Learned estimates of DFT results for known or invented materials (not calculations).

Task: estimate the ML-r2SCAN+D3 result for amorphous arsenic-antimony-selenium-sulfur (27 at.% As, 9 at.% Sb, 24 at.% Se and 40 at.% S) (remark: a learned potential made the glass).
Answer: formation energy -0.06 eV/atom

Q: What does ML-r2SCAN+D3 give for amorphous Ga33Se67 (remark: a learned potential made the glass)?
A: The formation energy is -0.46 eV/atom.

Q: What does ML-r2SCAN+D3 give for amorphous silicon-antimony-tellurium-selenium (34 at.% Si, 7 at.% Sb, 27 at.% Te and 32 at.% Se) (remark: a learned potential made the glass)?
A: The formation energy is -0.17 eV/atom.

Q: What does ML-r2SCAN give for amorphous Sb92Al8 oxide (remark: a learned potential made the glass)?
A: The formation energy is -1.86 eV/atom.

Q: What does ML-r2SCAN give for a-Ge0.72Y0.28O1.31N0.37 (remark: a learned potential made the glass)?
A: The formation energy is -2.15 eV/atom.

Task: estimate the ML-r2SCAN result for a-Al21.4Si15.5O63.1 (remark: a learned potential made the glass).
Answer: formation energy -3.02 eV/atom

Task: estimate the ML-r2SCAN result for amorphous As73Ta27 oxide (remark: a learned potential made the glass).
Answer: formation energy -2.15 eV/atom

Task: estimate the ML-r2SCAN+D3 result for amorphous silicon-antimony-sulfur (25 at.% Si, 67 at.% Sb and 8 at.% S) (remark: a learned potential made the glass).
Answer: formation energy 0.01 eV/atom

Task: estimate the ML-r2SCAN result for amorphous Te53Ga47 oxynitride with 21% N (remark: a learned potential made the glass).
Answer: formation energy -1.58 eV/atom

Task: estimate the ML-r2SCAN result for amorphous Al52Sb43La5 oxynitride with 40% N (remark: a learned potential made the glass).
Answer: formation energy -1.80 eV/atom

Q: What does ML-r2SCAN+D3 give for amorphous gallium-germanium-selenium-sulfur (5 at.% Ga, 40 at.% Ge, 12 at.% Se and 43 at.% S) (remark: a learned potential made the glass)?
A: The formation energy is -0.24 eV/atom.

Q: What does ML-r2SCAN give for a-Si30.2Al2.4Mg1.7O65.7 (remark: a learned potential made the glass)?
A: The formation energy is -2.92 eV/atom.

Task: estimate the ML-r2SCAN+D3 result for amorphous silicon-tellurium-selenium (37 at.% Si, 57 at.% Te and 6 at.% Se) (remark: a learned potential made the glass).
Answer: formation energy -0.02 eV/atom

Task: estimate the ML-r2SCAN+D3 result for amorphous germanium-antimony-selenium (31 at.% Ge, 10 at.% Sb and 59 at.% Se) (remark: a learned potential made the glass).
Answer: formation energy -0.17 eV/atom

Task: estimate the ML-r2SCAN result for amorphous Sr53S47 oxynitride with 37% N (remark: a learned potential made the glass).
Answer: formation energy -2.14 eV/atom

Q: What does ML-r2SCAN give for amorphous Al51Si49 oxynitride with 9% N (remark: a learned potential made the glass)?
A: The formation energy is -2.81 eV/atom.

Task: estimate the ML-r2SCAN result for amorphous Si55Al45 oxynitride with 34% N (remark: a learned potential made the glass).
Answer: formation energy -2.29 eV/atom

Task: estimate the ML-r2SCAN result for a-La14.6Si13.5Al4.8Ti3.7O63.4 (remark: a learned potential made the glass).
Answer: formation energy -3.34 eV/atom

Q: What does ML-r2SCAN+D3 give for amorphous gallium-tellurium (15 at.% Ga and 85 at.% Te) (remark: a learned potential made the glass)?
A: The formation energy is -0.02 eV/atom.

Q: What does ML-r2SCAN give for a-Si30.6Mg4.2O65.3 (remark: a learned potential made the glass)?
A: The formation energy is -2.91 eV/atom.

Q: What does ML-r2SCAN give for a-Si22.1Mg9.9Ti6.1O52.5N9.3 (remark: a learned potential made the glass)?
A: The formation energy is -2.64 eV/atom.

Q: What does ML-r2SCAN+D3 give for amorphous germanium-antimony-tellurium (33 at.% Ge, 9 at.% Sb and 58 at.% Te) (remark: a learned potential made the glass)?
A: The formation energy is 0.03 eV/atom.

Task: estimate the ML-r2SCAN+D3 result for amorphous germanium-silicon-antimony-selenium (7 at.% Ge, 6 at.% Si, 8 at.% Sb and 79 at.% Se) (remark: a learned potential made the glass).
Answer: formation energy -0.11 eV/atom

Q: What does ML-r2SCAN+D3 give for amorphous silicon-tellurium-selenium (28 at.% Si, 22 at.% Te and 50 at.% Se) (remark: a learned potential made the glass)?
A: The formation energy is -0.25 eV/atom.

Task: estimate the ML-r2SCAN result for a-Ta18.9Si12.3Al2O50.8N16 (remark: a learned potential made the glass).
Answer: formation energy -2.40 eV/atom

Q: What does ML-r2SCAN give for a-Sr26.2Si19O36.2N18.6 (remark: a learned potential made the glass)?
A: The formation energy is -2.43 eV/atom.

Task: estimate the ML-r2SCAN+D3 result for amorphous gallium-arsenic-sulfur (12 at.% Ga, 25 at.% As and 63 at.% S) (remark: a learned potential made the glass).
Answer: formation energy -0.21 eV/atom

Q: What does ML-r2SCAN give for a-Si21.6Sc15.7O54.5N8.2 (remark: a learned potential made the glass)?
A: The formation energy is -2.95 eV/atom.

Q: What does ML-r2SCAN give for amorphous As53Al47 oxynitride with 36% N (remark: a learned potential made the glass)?
A: The formation energy is -1.85 eV/atom.

Q: What does ML-r2SCAN give for a-Si25.9Al4.1Ti4.1O66 (remark: a learned potential made the glass)?
A: The formation energy is -2.96 eV/atom.

Q: What does ML-r2SCAN+D3 give for amorphous silicon-antimony-tellurium-sulfur (10 at.% Si, 14 at.% Sb, 67 at.% Te and 9 at.% S) (remark: a learned potential made the glass)?
A: The formation energy is -0.02 eV/atom.

Task: estimate the ML-r2SCAN result for a-Ge15.2Al12.6Y9.2O63 (remark: a learned potential made the glass).
Answer: formation energy -2.84 eV/atom